Surrogate-model predictions for known or invented materials.

formula, space group, theory, universal anisotropy index
Tl(TeO3)F, F-43m, ML-r²SCAN+rVV10, 1.39
ZrVS4, C2/m, ML-r²SCAN+rVV10, 3.9
Ba3Zn2Al2, C2/m, ML-r²SCAN, 1.89
C11H9Cl2N3O5, P-1, ML-r²SCAN+rVV10, 5.3